crystal & symmetry & functional & interband imaginary permittivity ε″ at 1 eV \\
\hline
tetragonal La$_{4}$Rh$_{3}$Au & I4/mmm & ML-r2SCAN & 23 \\